Estimated by a model fitted to DFT

At the ML-estimated HSE06 level, As at a site normally held by Ce with one Sr atom in place of a host Ce atom as its nearest neighbour in fluorite CeO2 (remark: shallow levels aren't counted) shows a ε(+1/0) above the valence band maximum of 0.94 eV.
At the ML-predicted r2SCAN level, Ge-site Au with an adjacent Ge vacancy, q = -1 in germanium shows a kinetic barrier to long-range diffusion of 1.07 eV.
At the ML-predicted HSE06 level, a complex of C at a site normally held by O and the Se_O substitutional defect at nearest-neighbour separation in quartz-type GeO2 shows a complex binding energy, C_O(+2) + Se_O(+1) → C_O–Se_O(+3) of 0.86 eV.
According to surrogate HSE06, a Cu_i interstitial beside a Si atom occupying a Ga site in ZB GaAs has a charge-neutral pair binding energy of 0.71 eV.
According to ML-HSE06, substitutional C on the Ga sublattice next to C in place of one O atom in β-Ga2O3 has an equilibrium binding energy at the conduction band's bottom of 3.17 eV.
At the surrogate HSE06 level, interstitial Be next to interstitial F in α-quartz SiO2 shows a binding energy at E_F = the conduction band's bottom of 0.5 eV.
According to ML-HSE06, a fluorine atom at an interstitial site paired with an In_i interstitial in bixbyite In2O3 in Ia-3 has a E_B (neutral) of 2.87 eV.
According to surrogate r2SCAN, Cr interstitial with charge 0 in Al2O3 in R-3c (corundum) has a kinetic barrier to long-range diffusion of 2.92 eV.